Surrogate-model predictions

{"compound": "baddeleyite-type HfO₂", "system": "yttrium dopant on a hafnium site next to interstitial potassium (Y_Hf–Kᵢ)", "method": "ML-HSE", "Eb (Fermi level at the host's own trapped hole's level, isolated defects minus complex) [eV]": 0.04}